Estimates from a network trained on simulations for known or invented materials (not simulated directly):

With ML-r2SCAN+rVV10, we obtain for Cu(111) (Fm-3m) on a PtGe(011) (Pnma) substrate (remark: this method failed a lab check) a work per unit area to separate the interface into two free surfaces of 2.34 J/m². With ML-r2SCAN+rVV10, we obtain for Nb2C(100) (Pnma) on a Ti2AlC(0001) (P63/mmc) substrate (remark: this method failed a lab check) a work per unit area to separate the interface into two free surfaces of 4.11 J/m². With ML-r2SCAN+rVV10, we obtain for Im-3m Li(110) on Cmcm ZrGe2(010) (remark: this method failed a lab check) a work per unit area to separate the interface into two free surfaces of 2.41 J/m². Calculations on CeO2(110) (Fm-3m) on a WSi2(110) (I4/mmm) substrate with ML-r2SCAN+rVV10 (remark: this method failed a lab check) yield a work per unit area to separate the interface into two free surfaces of 1.94 J/m². Calculations on Cmc21 Ag2GeS3(110) on Pnma SrHfO3(010) with ML-r2SCAN+rVV10 (remark: this method failed a lab check) yield a work per unit area to separate the interface into two free surfaces of 0.99 J/m². With ML-r2SCAN+rVV10, we obtain for HfN(100) (Fm-3m) on a Nb(111) (Im-3m) substrate (remark: this method failed a lab check) a work per unit area to separate the interface into two free surfaces of 3.23 J/m². Calculations on P6222 NbGe2(10-10) on Fm-3m NaF(100) with ML-r2SCAN+rVV10 (remark: this method failed a lab check) yield a work per unit area to separate the interface into two free surfaces of 0.63 J/m². With ML-r2SCAN+rVV10, we obtain for RuAl(110) (Pm-3m) on a ZnTe(110) (F-43m) substrate (remark: this method failed a lab check) a work per unit area to separate the interface into two free surfaces of 1.79 J/m².